# Values estimated by a neural network for real and hypothetical materials (not first-principles results)

Calculations on La3ONS2 (C2/m) with ML-r²SCAN yield a polaron binding energy for electrons of 115 meV. With ML-r²SCAN, we obtain for NAsO3 (P2_1/m, #11) a polaron binding energy for electrons of 264 meV.